* Mg9In4HO7F17 in P-1: ML-r2SCAN + SOC spin splitting of the valence band 0.00 meV
* Rb2LiPaSe8 in C2/m: ML-r2SCAN+rVV10 electron effective mass along [001] 6.7 mₑ
* Ba4Sb2S in P-1: ML-hybrid DFT (HSE06) predicted smallest valence-to-conduction band separation at the same k-point 1.35 eV
* Sr2Pt2Sc in C2/c: ML-DFT (r2SCAN) atomization energy per atom with SOC 4.48 eV/atom